According to ML-r2SCAN meta-GGA, the (0001) surface of HfNiP (P63/mmc) has an Ead of O using r²SCAN of -3.0 eV. At the ML-r2SCAN meta-GGA level, SrErS2 (#166) shows an unscreened plasma frequency of 4.7 eV. According to ML-r2SCAN+rVV10, CsGaTeS (#15) (temperature: 300) has a direction-averaged phonon thermal conductivity of the isotopically pure crystal at 300 K from the Boltzmann transport equation with r2SCAN of 0.8 W/m·K. According to ML-r2SCAN meta-GGA, ScZr2Au3 (Cmmm) has a formation energy from the elements of -0.6 eV atom⁻¹. According to ML-r2SCAN meta-GGA, the (110) surface of AlWRu2 (#224) has a workfunction of 4.8 eV. According to ML-r2SCAN meta-GGA, a dilute Sb solute in β-tungsten has an enthalpy of solution from the pure element of 1.9 eV. According to ML-r2SCAN+rVV10, Zr26.2Hf3.8Si2.8B2.1O58N7.2 glass (remark: a learned potential made the glass) has an E-modulus of 135 GPa. At the ML-r2SCAN meta-GGA level, Be5Au/c-BN (110) shows a γ_int of 2.5 J/m2. According to ML-r2SCAN with HSE06's shift, germanium-arsenic-selenium glass (15 at.% Ge, 23 at.% As and 62 at.% Se) (remark: a learned potential made the glass; this method failed a lab check) has an estimated Tauc optical gap of 1.7 eV. At the ML-r2SCAN meta-GGA level, Mg28.8Ga19.2O40.5N11.4 glass (remark: a learned potential made the glass) shows a ΔEf of -2.1 eV atom⁻¹. According to ML-r2SCAN meta-GGA, the (010) surface of ZrSnGe (#63) has a surface energy γ of 0.9 J/m2. At the ML-r2SCAN+rVV10 level, AuBO3 (#14) shows a mh of 2.8 m0. According to ML-r2SCAN meta-GGA, RbLi2Zn2F7 (#2) has an electron band mass of 0.6 m0. According to ML-r2SCAN meta-GGA, Ba3PO2N2H (#15) has an electron band mass of 1.2 m0. According to an ML model of the study of a defect (r2SCAN, against HSE06's band edges), Zn on Si's site in SrSiO3 (Pm-3m) (remark: further charges may be stable) has a mid-gap defect formation energy in the most favourable chemical-potential limit of -1.1 eV. At the ML-r2SCAN meta-GGA level, an amorphous SiO2/HfO2 gate stack with 75% Pr–25% Ce oxide dipole layer (remark: a learned potential made the glass; this method failed a lab check; the HfO2 is largely crystalline) shows a ΔVth of -0.56 V. According to an ML model of the study of a defect (r2SCAN, against HSE06's band edges, with one trapped carrier's self-interaction removed), tellurium-site bismuth (Bi_Te) in CaZn2CdTe4 (#7) (remark: further charges may be stable) has a mid-gap defect formation energy in the most favourable chemical-potential limit of 1.1 eV. According to ML-r2SCAN+rVV10, germanium-silicon-phosphorus glass (26 at.% Ge, 38 at.% Si and 36 at.% P) (remark: a learned potential made the glass) has a gravimetric density of 3.6 g/cm3. At the ML-r2SCAN meta-GGA level, the (110) surface of Ba4ZnO5 (#44) shows an ionization potential (IP) of 3.0 eV. At the ML-r2SCAN+U level, the (311) surface of MgMnO2 (Fd-3m) (from the bulk band edges) shows an ionization potential (IP) of 4.2 eV. At the ML-r2SCAN meta-GGA level, ScRh2Ga3 (#63) shows an elastic shear modulus of 50 GPa. According to ML-r2SCAN+rVV10, LaVGe3 (P63/mmc) has a formation energy from the elements of -0.7 eV atom⁻¹. According to ML-r2SCAN+rVV10 with HSE06 band edges, RbMnF3 (111) (Pm-3m) on Ba2ZnN2 (001) (I4/mmm) has a band offset VBM(RbMnF3) − VBM(Ba2ZnN2) of -3.2 eV. According to ML-r2SCAN+rVV10, Te25.4Nb4.9La2.6O67.1 glass (remark: a learned potential made the glass) has an energy of formation of -1.6 eV atom⁻¹. According to ML-r2SCAN+rVV10 with HSE06 band edges, the AuIn2 (111)–PtS2 monolayer interface (remark: this method failed a lab check) has a Schottky barrier height for electrons of 0.8 eV. According to an ML model of a learned potential, silicon-arsenic-selenium glass (14 at.% Si, 27 at.% As and 59 at.% Se) has a specific mass of 3.7 g/cm3. At the ML-r2SCAN meta-GGA level, AuAlS2 (#122) shows an optical permittivity ε_opt of 6.7. According to ML-r2SCAN meta-GGA, LaRhPdAu (#47) has a bulk modulus B0 of 128 GPa. At the ML-r2SCAN+U level, MgFeCuSe4O11 (#2) shows a formation energy from the elements of -1.3 eV atom⁻¹. At the ML-HSE06 hybrid DFT level, UN2(IN3)2 (Pc) shows an estimated Eg of 2.4 eV. At the ML-r2SCAN+rVV10 level, C16H12S2O8Sc (#43) shows an estimated Eg of 2.0 eV. At the ML-HSE06 hybrid DFT level, Ag2AlBTe4 (#82) shows an optical permittivity ε_opt of 8.